Estimated by a model fitted to DFT

ML-estimated r2SCAN+rVV10 run on film of cubic lanthanum(111) on cubic hafnium oxide (111) (remark: this method failed a lab check: work of separation) finished: interfacial work of separation = 1.7 J/m2
ML-estimated r2SCAN+rVV10 run on film of hexagonal SrPd5(10-10) on cubic ZrMo2(100) finished: interfacial work of separation = 4.8 J/m2
ML-estimated r2SCAN+rVV10 run on palladium(111) on tungsten monoboride (112) (remark: this method has passed no lab check, and failed one on pairs that react) finished: interfacial work of separation = 4.1 J/m2
ML-estimated r2SCAN+rVV10 run on antimony(0001) on corundum-type alumina(11−20) (remark: this method failed a lab check: a work of adhesion's change between two substrates) finished: interfacial work of separation = 0.3 J/m2
ML-estimated r2SCAN+rVV10 run on R-3m RbLuSe2(0001) on I-42m Ag2BaGeS4(100) finished: interfacial work of separation = 0.3 J/m2
ML-estimated r2SCAN+rVV10 run on film of orthorhombic Pd3Te2(110) on body-centered tetragonal indium(101) finished: interfacial work of separation = 1.7 J/m2
ML-estimated r2SCAN+rVV10 run on lanthanum(001) on ditantalum silicide (101) (remark: this method has passed no lab check, and failed one on pairs that react) finished: interfacial work of separation = 2.6 J/m2
ML-estimated r2SCAN+rVV10 run on cerium(001) on SrVO3(110) (remark: this method has passed no lab check, and failed one on pairs that react) finished: interfacial work of separation = 2.8 J/m2